Values estimated by a neural network for real and hypothetical materials (not first-principles results).

With ML-DFT-r2SCAN, we obtain for a film of Ta3Ca on a-HfSiO4 (remark: a learned potential made the glass; this method failed a lab check) a metal gate effective work function of 3.68 eV.
With ML-DFT-r2SCAN, we obtain for the Sr_Si–Si_Sr double antisite in Sr3SiSe [Pnma] (charge: 0) a formation energy of a close antisite pair of 5.44 eV.
Calculations on Ga2SeTe2 [Cc] (T = 300 K) with ML-DFT-r2SCAN yield an isotope-pure lattice thermal conductivity (LTC) of 3.00 W/m-K.
Calculations on AgW on amorphous Al2O3 with ML-DFT-r2SCAN (remark: a learned potential made the glass; this method failed a lab check) yield a metal gate effective work function of 3.98 eV.